Please note that all values here are machine-learned estimates of the indicated method's results, not actual calculations or measurements. Some random noise has been added.

Entry for magnesium on a host lattice site at the plane of contact between NbRh₃ and silicon (100) (remark: an idealized interface): ML-r2SCAN meta-GGA segregation energy (negative when the best interface site is more stable than a site inside the semiconductor) = -2.8 eV.
[ML-r2SCAN meta-GGA] The dopant segregation energy (positive if the dopant prefers the semiconductor interior to every interface site) for substitutional bismuth on the Si site located at the SiGe (100)/trinickel silicide boundary (remark: an idealized interface) is -1.2 eV.
With the ML-r2SCAN meta-GGA functional, the segregation energy (energy change on moving the dopant from inside the semiconductor to its most stable interface site) for a single platinum interstitial at the interface of silicon (110) with an overlayer of zirconium disilicide (remark: an idealized interface) works out to -2.6 eV.
For gold on germanium (100) with an interstitial chlorine atom at the interface (remark: an idealized interface), the segregation energy (dopant energy at the best interface site minus that inside the semiconductor) expected from ML-r2SCAN meta-GGA is -2.0 eV.
We consider substitutional phosphorus at the interface of strontium on silicon (110) (remark: an idealized interface), for which the ML-r2SCAN meta-GGA segregation energy (minimum dopant energy over interface sites minus its energy within the semiconductor) is -1.54 eV.
The bulk-to-interface transfer energy (dopant energy at the best interface site minus that in the semiconductor) obtained with ML-r2SCAN meta-GGA for magnesium at a site normally held by Si at the interface that SiGe (100) forms with Rh₂Ge (remark: an idealized interface) is about -2.6 eV.
The ML-r2SCAN meta-GGA prediction for the interface segregation energy (lowest-energy interface site minus semiconductor bulk site) of the phosphorus-on-Si substitution at the interface that silicon (100) forms with TaRh₃ (remark: an idealized interface) is -0.73 eV.
Evaluating the bulk-to-interface segregation energy for the Co_i defect at an interface site in the hafnium/silicon (110) stack (remark: an idealized interface) with ML-r2SCAN meta-GGA gives -2.6 eV.
